ML-r2SCAN+U+rVV10 predicts that a (11-1)-oriented O6Ti2W surface (space group P-31m) has an ionization potential of 5.27 eV.